* Br3 H1 Hg1 in P4/mnc: ML-r2SCAN+rVV10 shifted to the HSE06 gap photon energy hν at the 1 per micron onset of direct absorption 3.16 eV
* Cu1 Fe2 Fr2 H9 Na1 in P-1: ML-r2SCAN shifted to the HSE06 gap photon energy hν at the 1 per micron onset of direct absorption 2.64 eV
* NaCaCoF6 in C2/c: ML-r2SCAN+U shifted to the HSE06 gap photon energy hν at the 1 per micron onset of direct absorption 4.20 eV
* Ni2 O5 Sc2 in Pbam: ML-r2SCAN+U shifted to the HSE06 gap photon energy hν at the 1 per micron onset of direct absorption 4.63 eV